- junction between In0.1875Al0.1875Ga0.625As0.3125Sb0.6875 and indium arsenide on Al0.5625Ga0.4375Sb(110): ML-HSE06 with spin–orbit coupling (remark: this method failed a lab check) hole barrier from the first layer into the second 0.4 eV
- KHo(SO4)2·H2O (space group P2_1/c, no. 14): ML-r2SCAN meta-GGA hole mass 21 m_e
- strontium nickel lead oxide (Sr3Ni3Pb2O8) (space group P2_1, no. 4): ML-HSE06 hybrid DFT estimated band gap 2.7 eV
- Ba-Ir-Pt-Rh compound Ba8Ir7Pt24Rh (space group I4mm, no. 107), neutral barium vacancy (VBa), Ba-rich growth conditions: ML-r2SCAN meta-GGA formation energy 4.2 eV
- Y23MoSe24S24 (space group P1, no. 1): ML-HSE06 hybrid DFT estimated band gap 1.6 eV
- glassy Ge28Si18Se54: ML-r²SCAN+D3 (remark: a learned potential made the glass) formation energy -0.2 eV/atom
- Li2GaBO4 (space group I-4): ML-r²SCAN and HSE06 electronic permittivity 2.9
- Fm-3m Xe(110) on P-3m1 SnS2(0001): ML-r²SCAN+rVV10 with HSE06 band edges valence offset (film less substrate) -0.7 eV
- La3GaGe (space group Pmmn): ML-r2SCAN meta-GGA estimated band gap 0.0 eV
- potassium lanthanum sulfide (space group R-3m, no. 166), (10-14) face: ML-r²SCAN+rVV10 ionization energy 5.0 eV
- niobium(100)–gallium telluride monolayer interface: ML-r²SCAN+rVV10 unrelaxed work of separation 4.2 J/m²
- KGaSn2F8 (space group P21/c): ML-r2SCAN meta-GGA formation energy -2.7 eV per atom
- Cs3FeSn4As4O20 (space group Fmm2, no. 42), neutral oxygen vacancy (VO), O-rich growth conditions: ML-HSE06 hybrid DFT formation energy 2.1 eV
- Ca-Cd-Pd-Pt compound Ca2Cd2PdPt (space group Pnma, no. 62): ML-HSE06 hybrid DFT estimated band gap 0.0 eV
- Li3Sc2Cd7In3S16 (space group Fdd2): ML-HSE06 hybrid DFT estimated band gap 2.8 eV
- copper aluminum ditelluride (space group P-4m2, no. 115), copper vacancy (VCu): ML-r²SCAN with HSE06 band edges (remark: further charges may be stable) transition level above valence band (0/-1) 0.1 eV
- In0.625Ga0.375As0.5625P0.4375/In0.125Al0.3125Ga0.5625As0.5625Sb0.4375 on InP(001): ML-HSE06 with spin–orbit coupling (remark: this method failed a lab check) hole barrier from the first layer into the second -0.4 eV
- SrSnAs2 (space group Fdd2), Li on Sr's site: ML-r²SCAN with HSE06 band edges (remark: further charges may be stable) transition level above valence band (0/-1) 0.0 eV
- cubic barium sulfide (100)/orthorhombic Sr3Sn2O7(100): ML-r²SCAN+rVV10 with HSE06 band edges valence offset (film less substrate) 1.1 eV
- 2L-Co2Ga2S5: ML-r²SCAN+rVV10 (remark: this method failed a lab check) work of separation 0.31 J/m²
- NaBaAlO3 (space group C2/m): ML-r²SCAN+rVV10 bulk modulus 82 GPa
- GaAs0.25Sb0.75/In0.125Al0.625Ga0.25Sb on InP(001): ML-HSE06 with spin–orbit coupling (remark: this method failed a lab check) electron barrier from the first layer into the second 0.2 eV
- Nb6AlTe (space group Pm-3): ML-r2SCAN meta-GGA formation energy -0.2 eV per atom
- Ba6Sb3P (space group P21/c): ML-r²SCAN+rVV10 hole mass 3.1 m_e